Values estimated by a neural network for known or invented materials:

## LiHfZr2P4 (Pmmm)
ML-DFT (r2SCAN) results
elastic constant C66: 81.9 GPa

## tetragonal Y8Se5Sb (#82)
ML-DFT (r2SCAN) results
elastic constant C66: 32.7 GPa

## Zr2TiOs (P4mm)
ML-DFT (r2SCAN) results
elastic constant C66: 55.9 GPa

## tetragonal CuY2C2 (#139)
ML-DFT (r2SCAN) results
elastic constant C66: 66.5 GPa

## EuRhZn (P4/nmm)
ML-DFT (r2SCAN) results
elastic constant C66: 43.7 GPa

## TiAgGa (Imm2)
ML-DFT (r2SCAN) results
elastic constant C66: 75.0 GPa

## tetragonal La3SiTe2 (#109)
ML-DFT (r2SCAN) results
elastic constant C66: 26.5 GPa

## Rh4IrAl (C2/m)
ML-DFT (r2SCAN) results
elastic constant C66: 151.6 GPa